# Machine-learning estimates for possibly hypothetical materials

## NaLiTi2In2O8 (space group #4)
ML-r²SCAN + spin-orbit coupling results
spin-orbit-induced spin splitting in the valence band: 0.05 meV

## K3MoTe2S2 (space group #42)
ML-r²SCAN + spin-orbit coupling results
spin-orbit-induced spin splitting in the valence band: 1.74 meV

## La2Lu3In6BiO18 (space group #9)
ML-r²SCAN + spin-orbit coupling results
spin-orbit-induced spin splitting in the valence band: 1.36 meV

## silver samarium aluminum oxide Ag2SmAlO4 (space group #164)
ML-r²SCAN + spin-orbit coupling results
spin-orbit-induced spin splitting in the valence band: 0.00 meV

## strontium indium oxide Sr4In2O7 (space group #63)
ML-r²SCAN + spin-orbit coupling results
spin-orbit-induced spin splitting in the valence band: 0.00 meV

## SnBe(PO4)F (space group #9)
ML-r²SCAN + spin-orbit coupling results
spin-orbit-induced spin splitting in the valence band: 0.21 meV

## TaCu2Ag7P2S10 (space group #121)
ML-r²SCAN + spin-orbit coupling results
spin-orbit-induced spin splitting in the valence band: 0.21 meV

## NaBa2BiSe (space group P63/mmc)
ML-r²SCAN + spin-orbit coupling results
spin-orbit-induced spin splitting in the valence band: 0.00 meV

## Pa2O2SeTe2 (space group #166)
ML-r²SCAN + spin-orbit coupling results
spin-orbit-induced spin splitting in the valence band: 0.00 meV

## silver mercury ruthenium fluoride Ag2HgRuF8 (space group #10)
ML-r²SCAN + spin-orbit coupling results
spin-orbit-induced spin splitting in the valence band: 0.00 meV

## C24H16FeO10Se2 (space group #14)
ML-r²SCAN + spin-orbit coupling results
spin-orbit-induced spin splitting in the valence band: 0.00 meV

## silver indium tungsten oxide AgInWO5 (space group #2)
ML-r²SCAN + spin-orbit coupling results
spin-orbit-induced spin splitting in the valence band: 0.00 meV

## rubidium vanadium sulfide RbVS3 (space group #36)
ML-r²SCAN + spin-orbit coupling results
spin-orbit-induced spin splitting in the valence band: 0.20 meV

## SrBe(NO4)F (space group #9)
ML-r²SCAN + spin-orbit coupling results
spin-orbit-induced spin splitting in the valence band: 0.07 meV

## K6Zr3Ag4W2O20 (space group #1)
ML-r²SCAN + spin-orbit coupling results
spin-orbit-induced spin splitting in the valence band: 2.81 meV

## HgIn2SiBr4 (space group #12)
ML-r²SCAN + spin-orbit coupling results
spin-orbit-induced spin splitting in the valence band: 0.00 meV

## silver lutetium zinc fluoride AgLuZn2F8 (space group #97)
ML-r²SCAN + spin-orbit coupling results
spin-orbit-induced spin splitting in the valence band: 5.36 meV

## Rb3LuSb2O6 (space group #164)
ML-r²SCAN + spin-orbit coupling results
spin-orbit-induced spin splitting in the valence band: 0.00 meV

## Ba2LaScGe3O10F2 (space group #1)
ML-r²SCAN + spin-orbit coupling results
spin-orbit-induced spin splitting in the valence band: 0.95 meV

## rubidium thallium zinc fluoride RbTl2Zn2F7 (space group #139)
ML-r²SCAN + spin-orbit coupling results
spin-orbit-induced spin splitting in the valence band: 0.00 meV

## Li2Y2O(BO3)2 (space group #14)
ML-r²SCAN + spin-orbit coupling results
spin-orbit-induced spin splitting in the valence band: 0.00 meV

## Ge6H7BN4 (space group P-1)
ML-r²SCAN + spin-orbit coupling results
spin-orbit-induced spin splitting in the valence band: 0.00 meV

## Al24H20Br2I2O4 (space group #2)
ML-r²SCAN + spin-orbit coupling results
spin-orbit-induced spin splitting in the valence band: 0.00 meV

## C4H5MnP4O3 (space group #4)
ML-r²SCAN + spin-orbit coupling results
spin-orbit-induced spin splitting in the valence band: 0.46 meV